Machine-learning estimates, not calculations

Task: estimate the ML-predicted r2SCAN+rVV10 result for the trigonal Ta2N(0001)/cubic Ir(100) interface.
Answer: work of separation per unit area 7.56 J m⁻²

Q: What does ML-predicted r2SCAN+rVV10 give for the hexagonal Ho(10-10)/trigonal MgBr2(0001) interface (remark: this method failed a lab check: work of separation)?
A: The work of separation per unit area is 0.39 J m⁻².

Q: What does ML-predicted r2SCAN+rVV10 give for P6/mmm LaCu2(10-11) on Pm-3m BaSnO3(110) (remark: this method failed a lab check: work of separation)?
A: The work of separation per unit area is 2.45 J m⁻².

Q: What does ML-predicted r2SCAN+rVV10 give for the tetragonal W2B(211)/orthorhombic AgCuS(010) interface (remark: this method failed a lab check: work of separation)?
A: The work of separation per unit area is 2.99 J m⁻².